# Properties predicted by machine learning for possibly hypothetical materials

- Gd₈Sc₇RhO₂₄ (P1̄), (203̄) slab: ML-r2SCAN ionization potential 5.12 eV
- Ge₂ON₂ (P4₂/mmc), (101) slab: ML-r2SCAN+U ionization potential 6.80 eV
- RbNH2SO3 (Pbca), (110) surface: ML-r2SCAN+rVV10 ionization potential 6.25 eV
- Pd₂Zn₄(NH₂)₃F₉ (Cmc2₁), (110) slab: ML-r2SCAN ionization potential 5.80 eV
- MgZn₄GaAlO₈ (P2₁/c), (001) slab: ML-r2SCAN ionization potential 6.36 eV
- Si3Ge2Mo5O20 (I41/amd), (116) surface: ML-r2SCAN ionization potential 5.76 eV
- CdIn₂O₄ (Fd3̄m), (100) slab: ML-r2SCAN+rVV10 ionization potential 5.93 eV
- LaMnGeO₅ (C2/c), (100) slab: ML-r2SCAN ionization potential 5.69 eV
- Li₃VO₄ (Pmn2₁), (110) slab: ML-r2SCAN ionization potential 6.46 eV
- AgSrP2Se6 (P21), (001) surface: ML-r2SCAN+rVV10 ionization potential 5.58 eV
- RbZnP (P6₃/mmc), (101̄1) slab: ML-r2SCAN ionization potential 2.86 eV
- SrScS2F (P4/mmm), (001) surface: ML-r2SCAN ionization potential 5.17 eV
- MgSiTeO₆ (P3̄1c), (0001) slab: ML-r2SCAN ionization potential 6.72 eV
- Cs₂S (Fm3̄m), (111) slab: ML-r2SCAN ionization potential 2.57 eV
- CrZn₂Cl₃ (P1̄), (101̄) slab: ML-r2SCAN+rVV10 ionization potential 4.90 eV
- Ba₄Al₆O₁₃ (I4̄3m), (110) slab: ML-r2SCAN ionization potential 3.92 eV
- GdScWO₆ (P321), (101̄0) slab: ML-r2SCAN+rVV10 ionization potential 7.25 eV
- NaB₃O₅ (P2₁), (101) slab: ML-r2SCAN ionization potential 6.53 eV
- PuCuS₂ (Pnma), (001) slab: ML-r2SCAN+D4 ionization potential 5.06 eV
- langasite-type Sr₃Ga₂Ge₄O₁₄, (101̄0) slab: ML-r2SCAN ionization potential 6.33 eV
- Mg₂SiO₄ (Cmmm), (221) slab: ML-r2SCAN ionization potential 6.13 eV
- K₂CrF₈ (P1̄), (111) slab: ML-r2SCAN ionization potential 8.32 eV
- RbPd(SO4)2 (P-1), (001) surface: ML-r2SCAN ionization potential 6.47 eV
- NaVO2(OH)2 (C2), (11-1) surface: ML-r2SCAN+rVV10 ionization potential 7.07 eV
- RbHS2O7 (P21/c), (010) surface: ML-r2SCAN ionization potential 8.07 eV
- SrPtAs₂O₅ (C2/c), (110) slab: ML-r2SCAN ionization potential 5.14 eV
- NdAu₅V₂I₈ (P4̄2m), (001) slab: ML-r2SCAN (remark: 4f levels left out) ionization potential 5.14 eV
- ScCoAl₂O₆ (C2/c), (100) slab: ML-r2SCAN ionization potential 6.59 eV
- Ba₂Sc₂Te₅ (Pnma), (001) slab: ML-r2SCAN+rVV10 ionization potential 4.84 eV
- Na₂MgSi₂O₆ (C2/c), (010) slab: ML-r2SCAN ionization potential 5.75 eV
- RbHHfS₃ (Cmcm), (010) slab: ML-r2SCAN ionization potential 3.46 eV
- BaCaCl₄ (P2/c), (101̄) slab: ML-r2SCAN+rVV10 ionization potential 7.39 eV